Estimates, from a fitted model

For each compound: ML-estimated thermal conductivity [W/(m K)]; ML-estimated Debye temperature θ_D [kelvins]
Zr1.0528Pd0.0672Ir0.98Sb0.9 (F-43m): 7.1, 290
NaLaTi2Se6: 0.64, 220
MgGeSb2: 6.5, 230
CdPr2O4: 2.31, 340
YbTaSe4: 1.40, 180
SnP7Ir3: 17.8, 420
Nd2InTe4Br: 0.68, 190
RbGdHgSe3 (Cmcm): 0.70, 160
Fe2Ge2O7: 8.4, 500
Ba3Gd2Hf2SiO12: 2.12, 400
MgGeAs2: 8.4, 300
Zn0.7Mg0.3Se: 4.23, 260
Ni2SiP: 22.1, 410
HfNiO: 10.8, 380
K0.98Rb0.02I: 2.10, 130
Ca2SnTeF10: 1.02, 270
TmSbPd: 3.04, 270
KBaF3: 2.42, 280
La2ZnS4: 1.38, 280
RbBiSeO: 0.72, 170
AgCu2GeInSe5: 0.91, 210
Cs9GaTe6: 0.494, 100
HoSbIr: 8.9, 240
MnBr: 2.43, 180
Ni3Sn2O2: 21.6, 290
GaIn7As8: 8.3, 250
ZrSi0.2Ge0.8Te4: 0.99, 180
Ba3Sr9AlSb9: 0.72, 190
MgBiPd: 43.4, 220
Lu3Fe5O12: 5.8, 490
Rb3Bi2I6Cl3: 0.236, 120
SrOsAu6O12: 2.31, 220